Surrogate-model predictions

When substitutional Lu on the Hf site immediately neighbouring a single Hf atom replacing O in monoclinic HfO2 is calculated with ML-predicted HSE06, the binding energy for Hf_O(+2) + Lu_Hf(-1) → Hf_O–Lu_Hf(+1) is 1 eV.